Machine-learning estimates, not calculations

formula, functional, remark, work of separation [J/m²]
cubic YSb(100)/orthorhombic ZrGe2(010) interface, ML-r²SCAN+rVV10, -, 1.5
1T-PdTe2(0001)/CsCl-type HoHg(110) interface, ML-r²SCAN+rVV10, -, 1.9
Sc-terminated ScB2(0001)/Cd(0001) interface, ML-r²SCAN+rVV10, "this method has passed no lab check, and failed one on pairs that react", 2.2
Zr-terminated Zr2SnC(0001)/TiAl(101) interface, ML-r²SCAN+rVV10, "this method has passed no lab check, and failed one on pairs that react", 3.6
zircon-type YVO4(100)/InSe(0001) [P-6m2] interface, ML-r²SCAN+rVV10, -, 0.3
BaWO4(101)/Ca(001) interface, ML-r²SCAN+rVV10, this method failed a lab check: a work of adhesion's change between two substrates, 0.8
Fd-3m YPt2(111) on P-3m1 SrMg2Bi2(0001), ML-r²SCAN+rVV10, this method failed a lab check: work of separation, 1.8
PdCoO2(01−12)/Sc(0001) interface, ML-r²SCAN+rVV10, "this method has passed no lab check, and failed one on pairs that react", 4.2
AlB2-type ThNi2(10-10)/cubic AlP(110) interface, ML-r²SCAN+rVV10, this method failed a lab check: work of separation, 3
tetragonal NbAs(001)/orthorhombic NbB(001) interface, ML-r²SCAN+rVV10, -, 4.7
hexagonal Dy(10-10)/B2 VTc(110) interface, ML-r²SCAN+rVV10, -, 3.4
delafossite PtCoO2(11-20)/tetragonal Cu2CdSiTe4(001) interface, ML-r²SCAN+rVV10, this method failed a lab check: work of separation, 1
X1-La2SiO5(100)/cubic Cs2SnCl6(100) interface, ML-r²SCAN+rVV10, -, 0.3
L12 Ni3Si(100)/orthorhombic NiSi(011) interface, ML-r²SCAN+rVV10, -, 4.2
C49 ZrSi2(001)/anti-ThCr2Si2-type Gd2BiO2(101) interface, ML-r²SCAN+rVV10, -, 1.4
Pd(001) on NiSi(011) (MnP structure), ML-r²SCAN+rVV10, "this method has passed no lab check, and failed one on pairs that react", 4.3
Ama2 Sr2GeSe4(100) on R-3c NdAlO3(11-20), ML-r²SCAN+rVV10, -, 0.6
VN(001)/Sr(001) interface, ML-r²SCAN+rVV10, "this method has passed no lab check, and failed one on pairs that react", 1.2
P3121 IrGe4(10-11) on Cmcm V2B3(010), ML-r²SCAN+rVV10, -, 3.8
F-43m LuNiSb(100) on R-3m CuGaO2(01-12), ML-r²SCAN+rVV10, -, 1.4
MAX-phase Ti2GaN(0001)/tetragonal NbAs(101) interface, ML-r²SCAN+rVV10, -, 3.9
tetragonal CuGaS2(101)/hexagonal MoS2(0001) interface, ML-r²SCAN+rVV10, -, 0.3
kagome CoSn(0001)/orthorhombic Al4CO4(110) interface, ML-r²SCAN+rVV10, this method failed a lab check: work of separation, 1.1
P63/m Nb3S4(11-20) on Fm-3m Ni(111), ML-r²SCAN+rVV10, -, 2